Estimates for ideal, clean interfaces

We ran ML-predicted r2SCAN+rVV10 on I41/amd Sn(110) on I41/amd Mo2N(100) and found that its work of separation is 2.24 J/m².

We ran ML-predicted r2SCAN+rVV10 on an Os (0001) coating on LiTaO3 (11−20) (lithium niobate type) (remark: this method failed a lab check: a work of adhesion's change between two substrates) and found that its work of separation is 1.6 J/m².

We ran ML-predicted r2SCAN+rVV10 on the YbSi2 (11-20)/K2MgH4 (001) interface (remark: this method failed a lab check: work of separation) and found that its work of separation is 0.53 J/m².

We ran ML-predicted r2SCAN+rVV10 on the BaTe2 (112)/CdO (100) interface and found that its work of separation is 0.78 J/m².